Learned estimates of DFT results for known or invented materials (not first-principles results)

ML-r²SCAN+rVV10 and r²SCAN run on LaNaMgSb2 (lanthanum sodium magnesium antimonide) in No. 92 finished: maximum e_31,f = 0.124 C m⁻²
ML-r²SCAN+rVV10 and r²SCAN run on Cd4S3Te in No. 25 finished: maximum e_31,f = 0.280 C m⁻²
ML-r2SCAN run on Ca2Sn5P8 (calcium tin phosphide) in No. 1 finished: maximum e_31,f = 0.64 C m⁻²
ML-r2SCAN run on BaInF5 (barium indium fluoride) in No. 4 finished: maximum e_31,f = 0.56 C m⁻²
ML-r2SCAN run on Bi3BS6 in R3 finished: maximum e_31,f = 1.29 C m⁻²
ML-r²SCAN+U and HSE06 run on Ba2F6OZn in No. 9 finished: maximum e_31,f = 0.36 C m⁻²
ML-r2SCAN run on Hf2Pt2GaSb (hafnium platinum gallium antimonide) in No. 122 finished: maximum e_31,f = 0.214 C m⁻²
ML-r²SCAN+rVV10 and r²SCAN run on CuBe2BS4 in I-4 finished: maximum e_31,f = 0.175 C m⁻²
ML-r²SCAN and HSE06 run on K2Mn3AgP6O21 in C2 finished: maximum e_31,f = 0.40 C m⁻²
ML-r²SCAN+rVV10 and r²SCAN run on Sr2TeSe in I-42d finished: maximum e_31,f = 0.357 C m⁻²
ML-r2SCAN run on AsCa4SbTe in No. 107 finished: maximum e_31,f = 0.190 C m⁻²
ML-r2SCAN run on CsCaP3O9 in P-6c2 finished: maximum e_31,f = 0.062 C m⁻²
ML-r2SCAN run on AsMg2N3 in No. 36 finished: maximum e_31,f = 1.68 C m⁻²
ML-r2SCAN run on Ti2RuMgSb2 in I-42d finished: maximum e_31,f = 1.16 C m⁻²
ML-r²SCAN+rVV10 and r²SCAN run on BCs2InTe5 in No. 7 finished: maximum e_31,f = 0.192 C m⁻²
ML-r²SCAN+rVV10 and r²SCAN run on BaCaSeS in R3m finished: maximum e_31,f = 0.079 C m⁻²